compound	symmetry	theory	vibrational contribution to the free energy at 298 K [meV per atom]
K3NaTlIn3F16	P1	ML-r²SCAN	-3